Estimated by a model fitted to DFT

formula & system & method & E$_b$ for Fe$_{\mathrm{Hf}}^{0}$ + N$_{\mathrm{i}}^{2+}$ -> (Fe$_{\mathrm{Hf}}$–N$_{\mathrm{i}}$)$^{2+}$ (positive = bound) [eV] \\
\hline
m-hafnium dioxide & (N$_{\mathrm{i}}$–Fe$_{\mathrm{Hf}}$) defect complex & estimated hybrid DFT (HSE06) & 1.31 \\